Estimates, from a fitted model

# ML-estimated bandgap [eV]; ML-estimated volume modulus [gigapascals]
BaSi3Ni3CN8 2.58 118
GaAs0.6Sb0.4 0.80 67
Ga0.796In0.204As0.08Sb0.92 0.53 56
Nb2CuV2S11 0.74 53
SmScTe0.03S2.97 1.85 82
La2Mn2O7 1.72 161
Ba2InS5Sm 2.85 51
PdZrO4 1.87 210
Tb2Y2Bi2O9 2.81 99
CoBr0.6Cl1.4 3.69 21.0
Ni0.015As1.985S3 (Pnma) 2.35 14.4
In0.2Ga0.8P 2.24 82
EuMg2As2 (P-3m1) 1.17 48.9
Tl3Sb1.8Bi0.2Cl9 2.78 18.1
V3CdSe6 0.43 73
Na13P4N10Cl3 3.85 54
Cs2PdSb2 0.91 16.7
BaMo0.95Cr0.05O4 4.08 57
Cu1.92Co0.08O 2.38 115
Sr4TeSe3 3.66 43.8
Cs2VAgSe4 1.41 16.8
NbAgSe1.84Mn0.16O7 2.76 47.6
Nb2CuF12 (P-1) 3.66 19.0
NaH2(IO3)3 4.18 30.1
K4Ti3Se14 1.46 20.0
Be3P2 1.56 98
Al0.96Rh0.04AuSCl4 2.38 10.9
KSnSb2AsSe7 1.21 22.6
LaN5C3 4.41 64
NbSN 1.36 154
RbGaTe2 1.70 17.7
ZnSi2 (P-3m1) 0.77 79